SiGe (110) with a ScPd₂Ga overlayer
functional: ML-r2SCAN with HSE06 band edges
remark: this method failed a lab check
n-type barrier height: 0.6 eV

monoclinic Y₂BaGe₂S₈ (space group #9)
functional: ML-HSE
estimated E_g: 3.5 eV

CaF₂ (111) (Fm3̄m)/MgO (100) (Fm3̄m) interface
functional: ML-r2SCAN+rVV10 with HSE06 band edges
hole barrier from CaF₂ into MgO: -3.6 eV

Pd6Ag2As (space group Fm-3m)
functional: ML-r²SCAN
shear modulus: 34 GPa

melt-quenched amorphous Bi₀.₄₇Pb₀.₄₁Sr₀.₁₂Ox
functional: ML-r²SCAN
remark: a learned potential made the glass
static dielectric constant: 19

BAs (110) with an YGe overlayer
functional: ML-r²SCAN
interfacial energy γ: -0.1 J m-2

SrMg₂As₂ (0001) (P3̄m1)/LiH (100) (Fm3̄m) interface
functional: ML-r2SCAN+rVV10 with HSE06 band edges
hole barrier from SrMg₂As₂ into LiH: 1.6 eV

RuAl31Sn7Sb16Te8Se (space group Cm)
functional: ML-r2SCAN+rVV10
estimated E_g: 0.4 eV

AlAs₁₋ₓSbₓ (x = 0.6875)/AlAs heterojunction, coherently strained to (001)-oriented InP
functional: ML-HSE06 with spin–orbit coupling
remark: this method failed a lab check
electron barrier from AlAs₀.₃₁₂₅Sb₀.₆₈₇₅ into AlAs: -0.3 eV

GaAs0.0625P0.375Sb0.5625/AlAs0.75Sb0.25 on InP(001)
functional: ML-HSE06 with spin–orbit coupling
remark: this method failed a lab check
hole barrier from GaAs₀.₀₆₂₅P₀.₃₇₅Sb₀.₅₆₂₅ into AlAs₀.₇₅Sb₀.₂₅: 0.6 eV

melt-quenched amorphous Ge–Sb–Te–Se (6 at.% Ge, 7 at.% Sb, 7 at.% Te and 80 at.% Se)
functional: ML-r2SCAN+rVV10
remark: a learned potential made the glass
formation energy per atom: 0.0 eV per atom

melt-quenched amorphous Ge–Si–Se (10 at.% Ge, 33 at.% Si and 57 at.% Se)
functional: ML-r2SCAN+D3
remark: a learned potential made the glass
estimated E_gap (excl. tail states): 2.0 eV

triclinic SrSe₂O₅ (space group #2)
functional: ML-HSE
electronic contribution to the dielectric constant: 3.0

Cu3Au(111) on Al2SiO5(001) (andalusite structure)
functional: ML-r2SCAN+rVV10
remark: this method failed a lab check
work of separation: 0.8 J m-2

Ge/GaAs₁₋ₓPₓ (x = 0.1875) heterojunction, coherently strained to (001)-oriented GaAs
functional: ML-HSE06 with spin–orbit coupling
remark: this method failed a lab check
hole barrier from Ge into GaAs₀.₈₁₂₅P₀.₁₈₇₅: 0.6 eV

InₓGa₁₋ₓAs (x = 0.875)/In₀.₂₅Ga₀.₇₅As₀.₅Sb₀.₅ heterojunction, coherently strained to (110)-oriented InAs
functional: ML-HSE06 with spin–orbit coupling
remark: this method failed a lab check
hole barrier from In₀.₈₇₅Ga₀.₁₂₅As into In₀.₂₅Ga₀.₇₅As₀.₅Sb₀.₅: -0.4 eV

cubic Al₂Pt₃Zr (space group #216), (110)-oriented surface
functional: ML-r²SCAN
r2SCAN-calculated hydrogen adsorption energy ΔE_H: -0.6 eV

P63/mmc Mo2GaC(10-10) on P-43m Cu3NbSe4(100)
functional: ML-r2SCAN+rVV10
remark: this method failed a lab check
work of separation: 1.0 J m-2

NbRuSb (110) (F4̄3m) deposited on Ir₂P (100) (Fm3̄m)
functional: ML-r2SCAN+rVV10
remark: this method failed a lab check
work of separation: 4.6 J m-2

Ni₃Ge (100) (Pm3̄m)/Cu₂ZnGeS₄ (001) (I4̄) stack
functional: ML-r2SCAN+rVV10 with HSE06 band edges
remark: this method failed a lab check
n-type barrier height: 0.9 eV

melt-quenched amorphous Si–As–S (42 at.% Si, 34 at.% As and 24 at.% S)
functional: ML-r2SCAN+rVV10
remark: a learned potential made the glass
elastic modulus (E): 44 GPa

triclinic CdCa₃Ge₃Sb₈ (space group #2)
functional: ML-r2SCAN and r2SCAN+rVV10
static ε_r: 26

MoSi/ZrO₂ gate stack
functional: ML-r²SCAN
remark: a learned potential made the glass; this method failed a lab check
WF_eff: 4.1 eV

orthorhombic Ti₂Mg₃GeN₆ (space group #33), V_Mg migration, ion charge: 2, path: the easiest
functional: ML-HSE06 on a learned potential's paths
migration barrier: 1.1 eV